crystalline Pd on amorphous Al2O3 / ML-r²SCAN (remark: a learned potential made the glass; this method failed a lab check) / Φm,eff 5.33 eV
amorphous alumina with a Pt3Ca overlayer / ML-r²SCAN (remark: a learned potential made the glass; this method failed a lab check) / Φm,eff 3.94 eV
crystalline MoWN2 on amorphous Al2O3 / ML-r²SCAN (remark: a learned potential made the glass; this method failed a lab check) / Φm,eff 4.56 eV
crystalline W3ZrN4 on amorphous HfO2 with 7 O/nm² between them / ML-r²SCAN (remark: a learned potential made the glass; this method failed a lab check) / Φm,eff 4.81 eV
amorphous alumina with a Ta3Ir overlayer / ML-r²SCAN (remark: a learned potential made the glass; this method failed a lab check) / Φm,eff 3.94 eV
amorphous zirconia with a crystalline aluminum overlayer, interfacial oxygen 4.5 nm⁻² / ML-r²SCAN (remark: a learned potential made the glass; this method failed a lab check) / Φm,eff 3.53 eV
amorphous alumina with a crystalline W3VN4 overlayer / ML-r²SCAN (remark: a learned potential made the glass; this method failed a lab check) / Φm,eff 5.13 eV
amorphous hafnium silicate with a TiV overlayer / ML-r²SCAN (remark: a learned potential made the glass; this method failed a lab check) / Φm,eff 3.99 eV
amorphous silica with a HfSi3 overlayer / ML-r²SCAN (remark: a learned potential made the glass; this method failed a lab check) / Φm,eff 4.24 eV
amorphous alumina with a largely disordered AlIr overlayer, interfacial oxygen 7 nm⁻² / ML-r²SCAN (remark: a learned potential made the glass; this method failed a lab check) / Φm,eff 4.81 eV
amorphous hafnium oxide with a crystalline W3MoN4 overlayer, interfacial oxygen 2 nm⁻² / ML-r²SCAN (remark: a learned potential made the glass; this method failed a lab check) / Φm,eff 4.54 eV
crystalline ZrN on amorphous HfSiO4 with 2 O/nm² between them / ML-r²SCAN (remark: a learned potential made the glass; this method failed a lab check) / Φm,eff 4.17 eV
crystalline TlZn on amorphous ZrO2 / ML-r²SCAN (remark: a learned potential made the glass; this method failed a lab check) / Φm,eff 3.87 eV
amorphous alumina with a crystalline Ir3Zr overlayer / ML-r²SCAN (remark: a learned potential made the glass; this method failed a lab check) / Φm,eff 4.57 eV
amorphous hafnium oxide with a crystalline tin carbide overlayer / ML-r²SCAN (remark: a learned potential made the glass; this method failed a lab check) / Φm,eff 4.17 eV
amorphous zirconia with a crystalline Mo3TaC4 overlayer, interfacial oxygen 7 nm⁻² / ML-r²SCAN (remark: a learned potential made the glass; this method failed a lab check) / Φm,eff 4.29 eV
amorphous alumina with a crystalline Si3HfC4 overlayer / ML-r²SCAN (remark: a learned potential made the glass; this method failed a lab check) / Φm,eff 4.18 eV
amorphous zirconia with a Ba3Ag overlayer, interfacial oxygen 4.5 nm⁻² / ML-r²SCAN (remark: a learned potential made the glass; this method failed a lab check) / Φm,eff 3.50 eV
crystalline Pd3Zr on amorphous HfO2 with 7 O/nm² between them / ML-r²SCAN (remark: a learned potential made the glass; this method failed a lab check) / Φm,eff 4.82 eV
LuW on amorphous Al2O3 / ML-r²SCAN (remark: a learned potential made the glass; this method failed a lab check) / Φm,eff 3.42 eV
amorphous alumina with a largely disordered AlTa overlayer, interfacial oxygen 2 nm⁻² / ML-r²SCAN (remark: a learned potential made the glass; this method failed a lab check) / Φm,eff 3.85 eV
amorphous alumina with a NbRu overlayer, interfacial oxygen 2 nm⁻² / ML-r²SCAN (remark: a learned potential made the glass; this method failed a lab check) / Φm,eff 4.27 eV
amorphous alumina with a MnTa overlayer / ML-r²SCAN (remark: a learned potential made the glass; this method failed a lab check) / Φm,eff 3.94 eV
amorphous hafnium oxide with a crystalline Ti3Ir overlayer, interfacial oxygen 4.5 nm⁻² / ML-r²SCAN (remark: a learned potential made the glass; this method failed a lab check) / Φm,eff 3.76 eV
amorphous zirconia with a TaRu overlayer / ML-r²SCAN (remark: a learned potential made the glass; this method failed a lab check) / Φm,eff 4.05 eV
amorphous hafnium oxide with a crystalline SnVC2 overlayer / ML-r²SCAN (remark: a learned potential made the glass; this method failed a lab check) / Φm,eff 4.44 eV
amorphous alumina with a Mo3Co overlayer / ML-r²SCAN (remark: a learned potential made the glass; this method failed a lab check) / Φm,eff 4.04 eV
amorphous hafnium oxide with a W3Co overlayer, interfacial oxygen 7 nm⁻² / ML-r²SCAN (remark: a learned potential made the glass; this method failed a lab check) / Φm,eff 4.48 eV
amorphous zirconia with an AlTl overlayer, interfacial oxygen 7 nm⁻² / ML-r²SCAN (remark: a learned potential made the glass; this method failed a lab check) / Φm,eff 3.89 eV
amorphous silica with a crystalline HfWN2 overlayer / ML-r²SCAN (remark: a learned potential made the glass; this method failed a lab check) / Φm,eff 4.56 eV
crystalline Y3HfC4 on amorphous Al2O3 / ML-r²SCAN (remark: a learned potential made the glass; this method failed a lab check) / Φm,eff 3.48 eV
amorphous hafnium oxide with a largely disordered Tl3Ta overlayer / ML-r²SCAN (remark: a learned potential made the glass; this method failed a lab check) / Φm,eff 3.84 eV